Machine-learning estimates, not calculations

1. TiO2 (space group I41/amd), interstitial germanium diffusion, anatase, charge 0: estimated HSE06 kinetic barrier to long-range diffusion 1.03 eV
2. SiGe (space group F-43m), interstitial Cd diffusion, ordered zinc-blende, charge 0: estimated r2SCAN migration barrier 1.04 eV
3. Cu2O, Br_int in the +3 charge state, cuprite: estimated r2SCAN activation energy for migration 0.85 eV
4. Y2O3 (space group Ia-3), vacancy-mediated B diffusion, bixbyite, on Y's site, paired with a vacancy of Y, charge -3: ML-estimated r2SCAN kinetic barrier to long-range diffusion 2.17 eV